Estimates from a network trained on simulations for materials that may not exist (not calculations)

Compound, Symmetry, Case, Theory, Remark, Result
SnGaAgTe4, I-4, temperature: 300, ML-r2SCAN meta-GGA, -, "isotropic average of the lattice thermal conductivity tensor at 300 K without isotopic disorder (phonon Boltzmann equation, r2SCAN meta-GGA) 2.2 W/m·K"
AgLaCa2F8, P-1, -, ML-r2SCAN meta-GGA, -, hole mass 12 mₑ
amorphous Y53Mg27As20 oxide, -, -, ML-r2SCAN meta-GGA, a learned potential made the glass, estimated E_gap (incl. tail states) 3.8 eV
Fe5Ba6O(10-14), R-3c, -, ML-r2SCAN meta-GGA, -, work function φ 2.2 eV
CdGa4P4Se, R3m, P vacancy, ML-HSE06 hybrid DFT, further charges may be stable, E(0/-) - E_VBM 1.2 eV
FeCa2N2, Pnma, "V_Ca^0 defect, at the Ca-rich extreme", ML-r2SCAN meta-GGA, -, defect formation enthalpy ΔH_f 3.7 eV
GaYN2, Pna21, (010) surface, ML-r²SCAN+rVV10, -, ionisation energy 3.8 eV
Y5ScSiB3Sb2C, P4mm, -, ML-HSE06 hybrid DFT, -, estimated energy gap 0.0 eV
PdNbC, P3m1, (10-11) surface, ML-r2SCAN meta-GGA, -, surface energy per unit area 1.8 J m-2
"amorphous tantalum aluminum boron oxide (Al/(Ta+Al+B) = 0.27, B/(Ta+Al+B) = 0.12)", -, -, ML-r²SCAN+rVV10, a learned potential made the glass, mass density ρ_m 6.1 g/cm³
Mo4ZrN6, Cmcm, (001) surface, an ML model of the study of adsorption in HSE06 (starting from r²SCAN's structures), -, HSE06 adsorption energy of CO -1.4 eV
Rh7Ni3Si4(20-1), C2/m, -, ML-r2SCAN meta-GGA, -, surface energy per unit area 2.1 J m-2
Bi0.5Y0.5ScO3/Pb0.5Sr0.5HfO3 heterojunction (substrate: SrHfO3(001)), -, -, an ML model of a dielectric-dependent hybrid+SOC, this method failed a lab check, CBO (Sr0.5Pb0.5HfO3 − Y0.5Bi0.5ScO3) 0.1 eV
HfMnCu2S4, Cc, -, ML-r²SCAN+rVV10, -, CBM effective mass 1.1 mₑ
WScN3, R3c, H_i defect, ML-DD-RSH-CAM, further charges may be stable, E(+/0) - E_VBM 2.5 eV
Pd9S2, I41/amd, -, ML-r2SCAN meta-GGA, -, estimated energy gap 0.0 eV
Ag3MgHf12Tm2N2(0001), P63/mmc, -, ML-r2SCAN meta-GGA, -, surface energy per unit area 1.7 J m-2
ilmenite-type CaSnO3(0001) on Zn2V2O7(110), -, -, ML-r²SCAN+rVV10, this method failed a lab check, work of separation (WoS) 0.6 J m-2
NbRu(101) on ScAl3(100), -, -, ML-r²SCAN+rVV10, this method failed a lab check, work of separation (WoS) 3.8 J m-2
MgSnO4H2, P21/c, -, ML-r²SCAN+rVV10, -, estimated energy gap 3.7 eV
Mo3Ca2O8, C2/c, "Ca vacancy migration, ion charge: 2, path: the easiest", ML-r²SCAN+U on a learned potential's paths, -, activation barrier for hopping 1.1 eV
Li2O(110) (antifluorite structure) with a Cu(111) overlayer, -, -, ML-r²SCAN+rVV10, this method failed a lab check, interfacial cleavage energy 1.1 J m-2
Ti3Ag/amorphous SiO2 stack, -, -, ML-r2SCAN meta-GGA, a learned potential made the glass, unrelaxed work of adhesion 1.6 J m-2
Li in Ag at 600 K, -, -, ML-r2SCAN meta-GGA, -, free energy of grain boundary segregation -0.1 eV
Co4GaCr2Si, Fm-3m, -, ML-r2SCAN meta-GGA, -, direction-averaged coefficient of linear thermal expansion (CLTE) at 300 K 9 10⁻⁶/K
CaAlC2, P21/m, -, ML-r²SCAN+rVV10, -, B_0 105 GPa
"amorphous tantalum zirconium titanium oxide (Zr/(Ta+Zr+Ti) = 0.29, Ti/(Ta+Zr+Ti) = 0.16)", -, -, ML-r²SCAN+rVV10, a learned potential made the glass, mass density ρ_m 6.6 g/cm³
Hg2KCs3Br9, P-3m1, -, ML-HSE06 hybrid DFT, -, estimated energy gap 0.0 eV
double-layer Cr2TeI2, -, -, ML-r²SCAN+rVV10, this method failed a lab check, reversible work of separation per unit interface area 0.26 J m-2
crystalline NbPt/amorphous Al2O3 stack, -, -, ML-r2SCAN meta-GGA, a learned potential made the glass; this method failed a lab check, EWF 4.5 eV
GaAs0.75Sb0.25/Zn0.625Mg0.375Se on GaAs(001), -, -, ML-HSE06+SOC, this method failed a lab check, CBO (Zn0.625Mg0.375Se − GaAs0.75Sb0.25) 0.1 eV
"amorphous indium magnesium tin oxide (Mg/(In+Mg+Sn) = 0.18, Sn/(In+Mg+Sn) = 0.11)", -, -, ML-r²SCAN+rVV10, a learned potential made the glass, E_form -1.9 eV per atom